{"compound": "La₂Cu(SeO₄)₂(WO₃)₂", "space_group": "P1̄", "method": "ML-r²SCAN and HSE06", "static dielectric constant κ": 12.2}
{"compound": "B3 silver(I) fluoride", "method": "ML-r²SCAN", "static dielectric constant κ": 8.2}
{"compound": "Be₂ThB₂O₇", "space_group": "R3", "method": "ML-r²SCAN", "static dielectric constant κ": 12.7}
{"compound": "ScAl₂As₃", "space_group": "P3m1", "method": "ML-r²SCANh", "static dielectric constant κ": 12.9}